Estimates, from a fitted model

Worth remembering: Zn2Ge3Pb4SO15 has an ML-estimated volume per atom of 14.47 Å³. Worth remembering: FePtSi has an ML-estimated Debye temperature of 288 K. Worth remembering: ScTi4Al8 has an ML-estimated Debye temperature of 621 K. Worth remembering: tetragonal potassium lutetium tetrafluoride (space group I4_1/a) has an ML-estimated melting point of 1300 K. Worth remembering: Cs4B3H13 has an ML-estimated bulk modulus of 14.3 gigapascals. Worth remembering: CsNdCdS3 has an ML-estimated fundamental band gap of 2.97 eV. Worth remembering: Sr2H8Cl2S3O12 has an ML-estimated fundamental band gap of 7.15 eV. Worth remembering: Na2Sc8Se13 has an ML-estimated fundamental band gap of 1.55 eV.